# Learned estimates of DFT results

a (310)-oriented Hf₂TiN₄ surface in Fd3̄m, No. 227 was studied in ML-r2SCAN, where its surface energy equals 1.9 J/m².
Within ML-r2SCAN, zirconia with a Fe₃Ca overlayer, interfacial oxygen 4.5 nm⁻² (remark: a learned potential made the glass) is found to have a unrelaxed work of separation of 3.1 J/m².
Within ML-r2SCAN+rVV10 with HSE06 band edges, a missing copper atom in BaTmCuS₃ in P2₁/m, No. 11 (in the growth that favours it most) (remark: further charges may be stable) is found to have a formation energy with Fermi level in mid gap of 0.1 eV.
In0.5Ga0.5As0.3125P0.6875/In0.25Ga0.75As on In0.5Al0.5As(001) was studied in ML-HSE06 with spin–orbit coupling (remark: this method failed a lab check), where its hole barrier from the first layer into the second equals -0.2 eV.